AlGaN (Al fraction 0.125)/InGaN (In fraction 0.3125) heterojunction, pseudomorphic on GaN(101̄0) | ML-HSE06+SOC (remark: this method failed a lab check) | ΔEv (Al₀.₁₂₅Ga₀.₈₇₅N relative to In₀.₃₁₂₅Ga₀.₆₈₇₅N) -0.4 eV
InAsP (P fraction 0.75)/Al₀.₇₅Ga₀.₂₅As₀.₈₇₅Sb₀.₁₂₅ heterojunction, pseudomorphic on InAs(001) | ML-HSE06+SOC (remark: this method failed a lab check) | ΔEv (InAs₀.₂₅P₀.₇₅ relative to Al₀.₇₅Ga₀.₂₅As₀.₈₇₅Sb₀.₁₂₅) -0.2 eV